Estimates for ideal, clean interfaces

ML-predicted r2SCAN+rVV10 gives a film of YGe3(010) (Cmcm) on SrSe(100) (Fm-3m) (remark: this method failed a lab check: work of separation) a work of separation of 0.7 J m⁻².
ML-predicted r2SCAN+rVV10 predicts that Pm-3m ZrRh3(100) on Pnnm PtGe2(110) has a work of separation of 3.8 J m⁻².
ML-predicted r2SCAN+rVV10 predicts that Pnma Ni2Si(101) on P6/mmm YB2(11-20) has a work of separation of 3.4 J m⁻².
ML-predicted r2SCAN+rVV10 gives P21/c MoO2(100) on Pm-3m ErMg(110) a work of separation of 3.4 J m⁻².